Task: estimate the ML-r²SCAN with HSE06 band edges result for Cl on the O site in orthorhombic BiLuO3 (Pnma, no. 62) (remark: further charges may be stable).
Answer: (+1/0) donor level above the valence band 2.97 eV

Q: What does ML-DFT-HSE06 give for a missing As atom in rhombohedral Ga4HgAs4Te (R3m, no. 160) (remark: further charges may be stable)?
A: The (+1/0) donor level above the valence band is 0.34 eV.

Q: What does ML-DD-RSH-CAM give for interstitial Ag in orthorhombic Ag9Ta5Li6Se20 (Imm2, no. 44) (remark: further charges may be stable)?
A: The (+1/0) donor level above the valence band is 2.29 eV.

Q: What does ML-r²SCAN with HSE06 band edges give for Y on Ga's site in GaAlN2 (P3m1) (remark: further charges may be stable)?
A: The (+1/0) donor level above the valence band is 0.18 eV.